Surrogate-model predictions

α-quartz germanium dioxide in #152, pair made of magnesium on the germanium site and phosphorus on the oxygen site / surrogate HSE06 hybrid DFT / pair binding energy (neutral pair from neutral constituents, positive = bound) 3.75 eV
sinoite (disilicon dinitride oxide), pair made of lithium at an interstitial site and nickel at an interstitial site / surrogate HSE06 hybrid DFT (remark: shallow levels aren't counted) / E(+/-) - E_VBM 4.73 eV
HfSiO4 in I41/amd, W on Si's site next to a vacancy of Hf / ML-predicted HSE06 hybrid DFT / pair binding energy (Fermi energy at the valence band edge, positive = bound) -0.77 eV
hafnium oxide (HfO₂) in #29, pair made of rhenium on the hafnium site and titanium on the hafnium site / surrogate HSE06 hybrid DFT (remark: shallow levels aren't counted) / E(3-/4-) - E_VBM 5.44 eV
alpha-Al2O3 in R-3c, Be on Al's site next to Be on Al's site / ML-predicted HSE06 hybrid DFT (remark: shallow levels aren't counted) / E(2+/+) - E_VBM 0.52 eV
bixbyite In2O3 in Ia-3, C on In's site next to Y on In's site / ML-predicted HSE06 hybrid DFT (remark: shallow levels aren't counted) / E_CBM - E(2+/+) 2.08 eV
zirconia (ZrO₂) in #137, platinum diffusing interstitially, tetragonal, q = +2 / ML-r2SCAN meta-GGA / migration barrier 1.94 eV
HfZrO4 in Pc, Y on Zr's site next to interstitial Cr, an ordered alloy / surrogate HSE06 hybrid DFT / pair binding energy ((Y_{Zr}–Crᵢ)⁺ formed from Y_{Zr}⁻ + Crᵢ²⁺, positive = bound) 0.53 eV
zinc blende SiGe in #216, pair made of aluminum on the germanium site and beryllium at an interstitial site, an ordered alloy / ML-estimated HSE06 hybrid DFT / pair binding energy (neutral pair from neutral constituents, positive = bound) 0.78 eV
C-type yttrium oxide, pair made of chlorine on the oxygen site and nitrogen on the oxygen site / ML-predicted HSE06 hybrid DFT (remark: shallow levels aren't counted) / E(5+/4+) - E_VBM 0.95 eV
zinc blende gallium arsenide in #216, pair made of silicon on the arsenic site and fluorine at an interstitial site / estimated HSE06 hybrid DFT / pair binding energy (neutral pair from neutral constituents, positive = bound) 1.25 eV
SnO2 in P42/mnm, Pt migration by the interstitial mechanism, rutile, charge +4 / surrogate HSE06 hybrid DFT / migration barrier 1.8 eV
zinc selenide (ZnSe) in #216, scandium diffusing interstitially, zinc-blende, q = +3 / estimated HSE06 hybrid DFT / migration barrier 1.36 eV
diamond cubic silicon, pair made of substitutional palladium and manganese at an interstitial site / ML-HSE06 hybrid DFT (remark: shallow levels aren't counted) / E_CBM - E(2+/+) 1.1 eV
cubic boron arsenide in #216, pair made of arsenic on the boron site and nitrogen on the arsenic site / ML-HSE06 hybrid DFT (remark: shallow levels aren't counted) / E(0/-) - E_VBM 1.61 eV
cubic diamond (carbon), pair made of potassium at an interstitial site and lithium at an interstitial site / ML-predicted HSE06 hybrid DFT / pair binding energy (Fermi energy at mid-gap, positive = bound) -0.53 eV